Machine-learning estimates, not calculations

We ran ML-predicted r²SCAN+rVV10 on cubic SnF₃ (110)/orthorhombic ZnCl₂ (010) and found that its work of separation is 0.33 J m⁻².
We ran ML-predicted r²SCAN+rVV10 on cubic TiIr₃ (111)/tetragonal PaAs₂ (001) and found that its work of separation is 3.29 J m⁻².